A fitted model's guesses for materials that may not exist (not simulated directly).

| Compound | Space group | System | Method | Remark | Result |
|---|---|---|---|---|---|
| tetragonal HgI2(001) with a tetragonal HfH2(112) overlayer | - | - | ML-r²SCAN+rVV10 with HSE06 band edges | this method failed a lab check | n-type Schottky barrier 0.06 eV |
| Ti3Sn7O20 | Cmmm, orthorhombic | substitutional Fe impurity at the Sn site | ML-r²SCAN with HSE06 band edges | further charges may be stable | (+/0) CTL above the VBM 1.06 eV |
| Zn3UO6(01-12) surface | R-3, rhombohedral | - | ML-r²SCAN | - | ionization energy 6.23 eV |
| melt-quenched amorphous P–Te–Se (41 at.% P, 48 at.% Te and 11 at.% Se) | - | - | ML-r²SCAN+rVV10 | a learned potential made the glass | formation energy 0.15 eV atom⁻¹ |